Estimated by a model fitted to DFT

ferroelectric orthorhombic HfO2, substitutional Nb on the Hf sublattice paired with substitutional Se on the O sublattice
functional: ML-estimated HSE06
remark: shallow levels aren't counted
+1/0 thermodynamic level below the CBM: 2.27 eV

monoclinic ZrO2, Mg_Zr-Zn_Zr complex
functional: ML-HSE06
binding energy (positive if they attract) (Fermi level at the host's own trapped hole's level): 0.13 eV

zinc-blende GaAs, extra Cr atom between lattice sites with the Se-on-As substitution as its nearest neighbour
functional: surrogate HSE06
neutral binding energy: 0.22 eV

α-Al2O3, As_O-C_Al pair
functional: ML-HSE06
remark: shallow levels aren't counted
thermodynamic +6/+4 level above the valence band: 0.02 eV

Ga2O3 (C2/m), C migration by the interstitial mechanism, β-phase, charge +2
functional: ML-HSE06
migration barrier: 1.23 eV

c-In2O3, Lu on In's site next to interstitial N
functional: ML-estimated HSE06
binding energy (positive if they attract) (Lu_In(0) + N_i(+1) → Lu_In–N_i(+1)): 0.29 eV

cubic diamond (C), first-neighbour pair formed by Be occupying one C site and the Be-on-C substitution
functional: ML-estimated HSE06
fixed-charge binding energy (q = 0): 4.23 eV

wurtzite ZnO (P63mc), complex of an interstitial N atom and the C-on-O substitution at nearest-neighbour separation
functional: ML-HSE06
remark: shallow levels aren't counted
(+2/+1) level measured from the valence band maximum: 1.37 eV

diamond cubic Si, Be on Si's site next to N on Si's site
functional: ML-estimated HSE06
binding energy of the -1 complex: 1.7 eV

rhombohedral perovskite LaAlO3, complex of an As_La substitution and Ga on the Al site
functional: ML-estimated HSE06
binding energy, neutral complex from neutral partners: 0.1 eV

zinc-blende InP, F_i-F_i complex
functional: estimated HSE06
remark: shallow levels aren't counted
(+2/0) level measured from the valence band maximum: 0.01 eV

rutile SnO2 (P42/mnm), Al on Sn's site next to Cu on Sn's site
functional: ML-estimated HSE06
complex binding energy for total charge -2: 0.17 eV

wurtzite AlN (P63mc), nitrogen vacancy defect paired with a vanadium interstitial
functional: estimated HSE
remark: shallow levels aren't counted
(0/-1) defect level above the top of the valence band: 4.47 eV

TiO2 (I41/amd), vanadium migration by the interstitial mechanism, anatase, charge +3
functional: ML-predicted HSE
migration barrier: 1.33 eV

α-quartz GeO2 (P3121), nearest-neighbour configuration of one F atom in an interstitial position and N at a site normally held by O
functional: surrogate HSE06
remark: shallow levels aren't counted
transition level below conduction band (+1/0): 3.31 eV

HfZrO4 (Pc), first-neighbour pair formed by the As-on-O substitution and the Al-on-Hf substitution, an ordered alloy
functional: ML-estimated HSE06
association energy for Al_Hf(-1) + As_O(+3) → Al_Hf–As_O(+2): 2.44 eV

h-BN (P63/mmc), substitutional As on the B site directly beside the S_N substitutional defect
functional: ML-HSE06
binding energy of the +3 complex: -1.83 eV

4H-SiC (P63mc), extra N atom between lattice sites as a nearest neighbour of Sc substituting for Si
functional: ML-predicted HSE06
remark: shallow levels aren't counted
transition level above valence band (0/-1): 1.58 eV

wurtzite GaN, substitutional La on the Ga site directly beside As at a site normally held by N
functional: ML-HSE06
binding energy (positive if they attract) (As_N(+1) + La_Ga(+1) → As_N–La_Ga(+2)): 0.36 eV

La2O3 (P-3m1), vanadium migration by the interstitial mechanism, hexagonal, charge 0
functional: ML-predicted r²SCAN
migration barrier: 1.39 eV

alpha-quartz SiO2 (P3221), missing O atom next to an extra, interstitial K atom
functional: ML-predicted HSE06
remark: shallow levels aren't counted
transition level above valence band (0/-1): 6.39 eV

cubic ZnTe, Nb_Zn substitution paired with a Si_Zn substitution
functional: estimated HSE06
binding energy associated with Nb_Zn(0) + Si_Zn(+2) → Nb_Zn–Si_Zn(+2): 0.18 eV

zinc-blende ZnS, C_S substitutional defect next to one Si atom in place of a host Zn atom
functional: ML-estimated HSE06
remark: shallow levels aren't counted
ε(0/-2) above the valence band maximum: 3.35 eV

bulk 2H-MoS2, nearest-neighbor pair of Sc replacing a Mo atom and a P_Mo substitution
functional: ML-predicted HSE06
remark: shallow levels aren't counted
(-1/-2) level measured from the valence band maximum: 0.58 eV

NiSi (Pnma), Co migration by the vacancy mechanism, orthorhombic, on Si's site, paired with a vacancy of Si
functional: ML-r2SCAN
kinetic barrier to long-range diffusion: 1.77 eV

MgO (Fm-3m), complex of cadmium substituting for magnesium and copper at a magnesium site
functional: ML-estimated HSE06
remark: shallow levels aren't counted
+1/0 charge-state transition energy above the VBM: 1.2 eV

ZrN (Fm-3m), vacancy-mediated silicon diffusion, rock-salt, on N's site, paired with a vacancy of N
functional: ML-estimated r2SCAN
kinetic barrier to long-range diffusion: 4.01 eV

zinc-blende ZnSe, 1NN complex of Ti at a site normally held by Zn with a vacancy on the Se sublattice
functional: ML-estimated HSE06
remark: shallow levels aren't counted
location of ε(+2/+1) above the valence band edge: 1.13 eV

zinc blende SiGe, complex formed by interstitial oxygen and silicon-site vanadium, ordered alloy structure
functional: estimated HSE06
remark: shallow levels aren't counted
donor level (+1/0) above E$_{v}$: 0.21 eV

bixbyite Sc2O3, nearest-neighbour configuration of substitutional Zr on the Sc site and the Te-on-O substitution
functional: surrogate HSE06
remark: shallow levels aren't counted
transition level for +3/+1 relative to the VBM: 1.64 eV